Surrogate-model predictions

## wurtzite ZnO, Si–H defect pair (Si_O–Hᵢ)
ML-estimated HSE06 results
pair binding energy (positive = bound) for Fermi energy at the conduction band edge: 0.43 eV

## wurtzite GaN, S–F defect pair (S_N–Fᵢ)
surrogate HSE06 results
pair binding energy (positive = bound) for S_N⁺¹ + Fᵢ⁺¹ -> (S_N–Fᵢ)⁺²: -0.28 eV